Approximate values from a learned model for real and hypothetical materials (not simulated directly).

an ML model of a learned potential run on a-Si0.85Al0.07Y0.05Ti0.03O1.23N0.48 finished: dens. = 2.69 g/cc
ML-r²SCAN+D3 run on a-Ge29S28Sr23Te13Sb7 (remark: a learned potential made the glass) finished: predicted gap without tail states = 1.74 eV
ML-r2SCAN run on Sr4GdMn2CrSO6 in P4mm, neutral O monovacancy, μ_O at the O-rich limit finished: energy of formation = 5.76 eV
ML-r²SCAN+rVV10 run on Fm-3m LaH2(111) on P42/mnm TiO2(101), fit 2 (remark: this method failed a lab check) finished: work of separation per unit area = 1.75 J m⁻²